Compound, Method, Remark, Result
1L-α-In2Se3 (octahedral In down) supported on Pb(111), ML-r²SCAN+rVV10, -, ideal work of separation (unrelaxed) 0.52 J/m^2
Ni/F-terminated diamond(001) Schottky junction, ML-r²SCAN with HSE06 band edges, this method failed a lab check, n-type SBH 1.54 eV
1L-antimonene supported on Pt3Sn(111), ML-r²SCAN+rVV10, -, ideal work of separation (unrelaxed) 1.66 J/m^2
interface of GaN with Mg0.25Cd0.125Zn0.625O grown on GaN(0001), ML-HSE06 + spin-orbit coupling, this method failed a lab check, hole barrier from GaN into Mg0.25Cd0.125Zn0.625O 0.08 eV